Estimated by a model fitted to DFT

Q: What does surrogate r2SCAN+rVV10 give for Ca(001) in contact with Sr-terminated SrZrO3(101) (remark: this method failed a lab check: a work of adhesion's change between two substrates)?
A: The work of separation is 0.6 J/m².

Q: What does surrogate r2SCAN+rVV10 give for P2/c GdTaO4(010) with a Fm-3m Ir(111) overlayer (remark: this method failed a lab check: work of separation)?
A: The work of separation is 1 J/m².

Q: What does surrogate r2SCAN+rVV10 give for Pmmn Cu3Al(100) on Pnma Cr3C(010)?
A: The work of separation is 4.5 J/m².

Q: What does surrogate r2SCAN+rVV10 give for Pm-3m CsHgF3(100) with an Im-3m Cs(100) overlayer (remark: this method failed a lab check: work of separation)?
A: The work of separation is 2.3 J/m².

Task: estimate the surrogate r2SCAN+rVV10 result for C2/c SrAl4O7(001) with a F-43m ScPtSb(110) overlayer.
Answer: work of separation 1.7 J/m²

Q: What does surrogate r2SCAN+rVV10 give for P-3m1 Nd2O3(0001) with a Pnma PdSi(111) overlayer (remark: this method failed a lab check: work of separation)?
A: The work of separation is 1.2 J/m².

Q: What does surrogate r2SCAN+rVV10 give for R-3m Sr2NI(0001) with a Pm-3n V3Si(111) overlayer (remark: this method failed a lab check: work of separation)?
A: The work of separation is 0.8 J/m².

Task: estimate the surrogate r2SCAN+rVV10 result for P2_12_12_1 KAs(001) with a P-3m1 Sc2C(10-10) overlayer (remark: this method failed a lab check: work of separation).
Answer: work of separation 1.1 J/m²

Q: What does surrogate r2SCAN+rVV10 give for P6_3/mmc Pt2B(0001) with a P4_2/mnm TaO2(101) overlayer?
A: The work of separation is 2.6 J/m².

Task: estimate the surrogate r2SCAN+rVV10 result for I4/mmm Gd2BiO2(101) with a P6_3/mmc Hf2S(0001) overlayer.
Answer: work of separation 3 J/m²

Task: estimate the surrogate r2SCAN+rVV10 result for K(110) in contact with YSi(111) (remark: this method has passed no lab check, and failed one on pairs that react).
Answer: work of separation 0.6 J/m²

Task: estimate the surrogate r2SCAN+rVV10 result for CuPd(110) on YB2(10−11) (aluminium diboride structure) (remark: this method has passed no lab check, and failed one on pairs that react).
Answer: work of separation 3.3 J/m²

Q: What does surrogate r2SCAN+rVV10 give for I4_1md NbP(001) with a P6_3/mmc Os(0001) overlayer?
A: The work of separation is 5.4 J/m².

Task: estimate the surrogate r2SCAN+rVV10 result for I-43d Y2C3(110) with a Pnma TiSi(001) overlayer.
Answer: work of separation 2.7 J/m²

Q: What does surrogate r2SCAN+rVV10 give for Pm-3m HfRu(110) with an I4/mcm Pt3Ge(211) overlayer?
A: The work of separation is 4.5 J/m².

Q: What does surrogate r2SCAN+rVV10 give for P2_1/c Co2Al9(101) with a P6_3/mmc Zn(0001) overlayer?
A: The work of separation is 2.2 J/m².

Q: What does surrogate r2SCAN+rVV10 give for Cmcm ZrGe2(010) with a P-6m2 NbN(10-12) overlayer?
A: The work of separation is 3.8 J/m².

Q: What does surrogate r2SCAN+rVV10 give for Fm-3m Na2Te(111) with a P6_3/mmc Cr2AlC(0001) overlayer (remark: this method failed a lab check: work of separation)?
A: The work of separation is 0.6 J/m².

Q: What does surrogate r2SCAN+rVV10 give for Cc Ga2Se3(010) with a Fd-3m Ge(110) overlayer?
A: The work of separation is 1.5 J/m².

Task: estimate the surrogate r2SCAN+rVV10 result for R-3m Sb2Te3(0001) with a Pbam Ca2SnO4(010) overlayer.
Answer: work of separation 0.4 J/m²

Q: What does surrogate r2SCAN+rVV10 give for AgMg(110) on SrO-ended SrTiO3(001) (cubic perovskite structure) (remark: this method failed a lab check: a work of adhesion's change between two substrates)?
A: The work of separation is 0.8 J/m².

Q: What does surrogate r2SCAN+rVV10 give for R-3m KLuS2(10-14) with an I-42d CdSnP2(110) overlayer?
A: The work of separation is 0.6 J/m².

Q: What does surrogate r2SCAN+rVV10 give for P21/c SrNb2O6(010) on P-4m2 Ga2AsP(100) [zincblende (110)]?
A: The work of separation is 0.6 J/m².

Q: What does surrogate r2SCAN+rVV10 give for Sb(0001) in contact with Li2O(110) (remark: this method failed a lab check: a work of adhesion's change between two substrates)?
A: The work of separation is 0.3 J/m².